Estimated by a model fitted to DFT

According to ML-predicted r2SCAN+rVV10, MAX-phase V2GaC (0001) grown on orthorhombic FeAl3Si2 (001) has a work of separation of 4.2 J/m^2.
At the ML-predicted r2SCAN+rVV10 level, Pnma PtSi(011) on Fm-3m NaH(100) (remark: this method failed a lab check: work of separation) shows a work of separation of 1.1 J/m^2.